| crystal | space group | method | result |
|---|---|---|---|
| Mg4SnAuN2 | No. 8 | ML-r2SCAN meta-GGA | elastic stiffness C13 43 GPa |
| SrBi2PtO6 | R3 | ML-r2SCAN meta-GGA | ab-plane effective electron mass 0.96 m₀ |